Estimates for ideal, clean interfaces

ML-r2SCAN+rVV10 predicts that R3m InSe(0001) on I41/amd CaCrO4(101) has a work of separation W$_{sep}$ of 0.3 J/m2.

ML-r2SCAN+rVV10 predicts that I4/mmm WSi2(110) on Pm-3m NdCd(100) has a work of separation W$_{sep}$ of 3.08 J/m2.

ML-r2SCAN+rVV10 gives the SiO$_2$ (110) [I-42d]/cubic PbF$_2$ (111) interface a work of separation W$_{sep}$ of 1.96 J/m2.

ML-r2SCAN+rVV10 gives the tetragonal Hf$_3$Te$_2$ (001)/cubic V$_3$Sb (100) interface a work of separation W$_{sep}$ of 1.26 J/m2.

ML-r2SCAN+rVV10 gives the orthorhombic MoGe$_2$ (101)/tetragonal ZrS (001) interface a work of separation W$_{sep}$ of 1.35 J/m2.

ML-r2SCAN+rVV10 gives the TaN (10-10) [P-6m2]/orthorhombic Zn$_2$SnO$_4$ (001) [spinel (100)] interface (remark: this method failed a lab check: work of separation) a work of separation W$_{sep}$ of 1.8 J/m2.

ML-r2SCAN+rVV10 predicts that the cubic YMg (110)/spinel MgSc$_2$S$_4$ (110) interface (remark: this method failed a lab check: work of separation) has a work of separation W$_{sep}$ of 1.58 J/m2.

ML-r2SCAN+rVV10 predicts that the orthorhombic YCuS$_2$ (100)/cubic SnTe (100) interface has a work of separation W$_{sep}$ of 0.43 J/m2.

ML-r2SCAN+rVV10 gives P63/mmc Mg(0001) on Cmmm Nb5B6(010) a work of separation W$_{sep}$ of 2.74 J/m2.

ML-r2SCAN+rVV10 gives F-43m VFeSb(110) on R-3m KPrS2(10-14) a work of separation W$_{sep}$ of 0.96 J/m2.

ML-r2SCAN+rVV10 gives the orthorhombic TaNi$_3$ (010)/cubic FeRh (100) interface a work of separation W$_{sep}$ of 4.67 J/m2.

ML-r2SCAN+rVV10 gives the Y$_2$Si$_2$O$_7$ (110)–TiAl (101) interface (remark: this method failed a lab check: a work of adhesion's change between two substrates) a work of separation W$_{sep}$ of 1.2 J/m2.

ML-r2SCAN+rVV10 gives the hexagonal ScTe (10-11)/hexagonal NbN (10-10) interface a work of separation W$_{sep}$ of 2.17 J/m2.

ML-r2SCAN+rVV10 predicts that the tetragonal Sn (110)/hexagonal LaSeF (10-14) interface (remark: this method failed a lab check: work of separation) has a work of separation W$_{sep}$ of 0.74 J/m2.

ML-r2SCAN+rVV10 gives the MgF$_2$ (110)–CuPd (110) interface (remark: this method failed a lab check: a work of adhesion's change between two substrates) a work of separation W$_{sep}$ of 0.61 J/m2.

ML-r2SCAN+rVV10 gives the quartz-structured SiO$_2$ (0001)–Re (0001) interface (remark: this method failed a lab check: a work of adhesion's change between two substrates) a work of separation W$_{sep}$ of 0.35 J/m2.

ML-r2SCAN+rVV10 predicts that the fcc Cu (110)/orthorhombic NaAlF$_4$ (010) interface (remark: this method failed a lab check: work of separation) has a work of separation W$_{sep}$ of 0.53 J/m2.

ML-r2SCAN+rVV10 gives Pm-3m SrHg(111) on Pmmn RuB2(110) a work of separation W$_{sep}$ of 1.98 J/m2.

ML-r2SCAN+rVV10 gives the orthorhombic NbB (001)/L12 Ni$_3$Si (111) interface a work of separation W$_{sep}$ of 4.39 J/m2.

ML-r2SCAN+rVV10 gives the Ti-terminated PbTiO$_3$ (100)–K (110) interface (remark: this method failed a lab check: a work of adhesion's change between two substrates) a work of separation W$_{sep}$ of 1.08 J/m2.

ML-r2SCAN+rVV10 predicts that the rhombohedral CsICl$_2$ (10-11)/cubic ScPtSb (110) interface has a work of separation W$_{sep}$ of 1.72 J/m2.

ML-r2SCAN+rVV10 gives the cubic PrH$_2$ (111)/cubic V$_3$Sb (110) interface a work of separation W$_{sep}$ of 2.79 J/m2.

ML-r2SCAN+rVV10 predicts that the tetragonal Fe$_2$B (101)/tetragonal Sr$_2$Nb$_5$O$_9$ (001) interface has a work of separation W$_{sep}$ of 2.03 J/m2.

ML-r2SCAN+rVV10 predicts that the tetragonal NbAs (001)/orthorhombic V$_2$B$_3$ (010) interface has a work of separation W$_{sep}$ of 4.57 J/m2.